Output of a DFT surrogate for real and hypothetical materials (not simulated directly)

Compound	Symmetry	System	Theory	Remark	Result
Lu2VO3	Pnma	-	ML-DFT-r2SCAN	-	predicted band gap 0.26 eV
Rh24Sn8Mn3Hf9Ba2	R-3, no. 148	-	ML-DFT-r2SCAN	-	elastic shear modulus 52 GPa
amorphous HfSiO4 with a TaY metal gate	-	-	ML-DFT-r2SCAN	a learned potential made the glass	unrelaxed work of separation 2.76 J/m2
Sc3AsS3	Cm, no. 8	-	ML-HSE06 with spin-orbit coupling where it matters, over all directions	-	conduction-band effective mass 0.42 m0
amorphous Ca0.54Mg0.34Zr0.12O0.81N0.2	-	-	ML-r2SCAN with HSE06's shift	a learned potential made the glass; this method failed a lab check	predicted Tauc bandgap Eg 3.41 eV
InSb	P63mc, no. 186	Ir at the In position, Δμ at the growth limit of lowest defect ΔHf	ML-r2SCAN+rVV10 with HSE06 band edges	further charges may be stable	formation energy for EF in the middle of the band gap 2.75 eV
amorphous SiO2/HfO2 with an oxide layer of 75% Sc and 25% Al	-	-	ML-DFT-r2SCAN	a learned potential made the glass; this method failed a lab check; the HfO2 is largely crystalline	threshold voltage shift -0.073 V
ordered Ba0.75Sr0.25ZrO3	P42/nmc, no. 137	-	ML-DFT-r2SCAN	-	static dielectric constant 57.4